Task: estimate the ML-DFT-r2SCAN result for Dy8Ni5C12 (C2/m).
Answer: bulk resistivity × electron mean free path 37 ×10⁻¹⁶ Ω m²

Task: estimate the ML-r²SCAN+rVV10 result for the (10-1) YLiGeS4 surface (P21).
Answer: E − E_VBM of occupied surface states 0.36 eV

Task: estimate the ML-DFT-r2SCAN result for Mo2ScAgO8 (I-4).
Answer: sum of IR intensities 12665 km/mol

Task: estimate the ML-r²SCAN+rVV10 result for Re2P (I4/mmm).
Answer: net magnetic moment μ 0.00 Bohr magnetons per atom

Q: What does ML-DFT-r2SCAN give for Au3RuCa4 (P4/mmm)?
A: The abs. cross section per particle volume (small sphere in water, 700–1350 nm) is 5.0 μm²/μm³.

Q: What does ML-r²SCAN with HSE06 band edges give for N on O's site in Ga2O3 (R-3c) (remark: further charges may be stable)?
A: The (+/0) level's depth below the conduction band minimum is 3.1 eV.

Q: What does ML-DFT-r2SCAN give for Mn7TbSi2C (C2)?
A: The optical dielectric constant (real part, 633 nm) is 3.

Task: estimate the ML-DFT-r2SCAN result for AuScTa2N (P4/mmm).
Answer: imaginary part of the interband dielectric function at 3 eV 15

Q: What does ML-DFT-r2SCAN give for In3ZnSr4 (P4/mmm)?
A: The localised surface plasmon Q factor (−ε1/ε2) for 633 nm light is 0.7.

Q: What does ML-DFT-r2SCAN give for IrPt4Cu5 (P4/mmm)?
A: The lowest of the three principal unscreened plasma energies is 4.5 eV.

Q: What does ML-DFT-r2SCAN give for PbPdY (P63mc)?
A: The bulk/shear modulus ratio is 2.4.

Task: estimate the ML-r²SCAN+rVV10 result for In2Cr6Si3Te13 (Fmm2).
Answer: estimated SOC-corrected band gap 0.0 eV

Task: estimate the ML-DFT-r2SCAN result for Ni2In3La4 (C2/m).
Answer: imaginary part of the relative permittivity at 633 nm 21

Q: What does ML-DFT-r2SCAN give for LiSr3RuO6 (R-3c)?
A: The ZPE is 55 meV per atom.

Task: estimate the ML-DFT-r2SCAN result for Mn2MgSiN4 (Aem2).
Answer: bulk modulus 161 GPa

Task: estimate the ML-r²SCAN+rVV10 result for PtLa3Se2 (Immm).
Answer: elastic stiffness constant C44 24 GPa

Q: What does ML-DFT-r2SCAN give for GaPd2SrGe (P4/nmm)?
A: The imaginary part of the interband dielectric function at 1.5 eV is 16.

Q: What does ML-r²SCAN+rVV10 give for Y(0001) on Ca-ended CaZrO3(010) (orthorhombic perovskite structure) (remark: this method failed a lab check)?
A: The equilibrium wetting angle θeq is 64 degrees.

Task: estimate the ML-DFT-r2SCAN result for Zr4SrP12 (Im-3).
Answer: optical dielectric constant (real part, 633 nm) 13

Q: What does ML-DFT-r2SCAN give for Fe3ReTi2 (R-3m)?
A: The cohesive energy per atom is 5.4 eV atom⁻¹.

Task: estimate the ML-DFT-r2SCAN result for Ga7Se10 (R32) (at 300 K).
Answer: wavenumber below which vibrational modes carry 50% of the heat current 24 cm⁻¹

Task: estimate the ML-DFT-r2SCAN result for GeMg5In (P4/mmm).
Answer: imaginary part of the interband dielectric function at 2 eV 37

Task: estimate the ML-DFT-r2SCAN result for GaNi4SiC2 (P-6m2).
Answer: imaginary part of the interband dielectric function at 0.75 eV 28

Task: estimate the ML-DFT-r2SCAN result for MoZn2MgO6 (P-1) (at 300 K).
Answer: median mean free path of heat-carrying phonons 18 nm

Q: What does ML-DFT-r2SCAN give for Sr2Hf5Cu12 (R-3m)?
A: The localised surface plasmon Q factor (−ε1/ε2) for 633 nm light is 0.4.

Task: estimate the ML-DFT-r2SCAN result for V4TaHf (F-43m).
Answer: lowest energy among non-FM spin configurations, referenced to FM 8 meV per magnetic atom

Q: What does ML-DFT-r2SCAN give for GeSi7C8 (P-4m2)?
A: The sum of IR intensities is 14567 km/mol.

Q: What does ML-r²SCAN+U shifted to the HSE06 gap give for MoSnF6 (P312)?
A: The n⊥c (λ = 589 nm) is 1.8.

Q: What does ML-DFT-HSE06 give for TaSc2LiN4 (Fmm2)?
A: The estimated Eg^dir is 1.6 eV.

Q: What does ML-r²SCAN+U give for Cr2SrF6 (P-31m)?
A: The magnon band width is 6 meV.

Task: estimate the ML-DFT-r2SCAN result for NpTaCu2O6 (C2/m).
Answer: effective electron mass in the c direction 4 m0

Q: What does ML-DFT-r2SCAN give for VBiSrO5 (P-1)?
A: The longitudinal sound velocity is 3.8 km/s.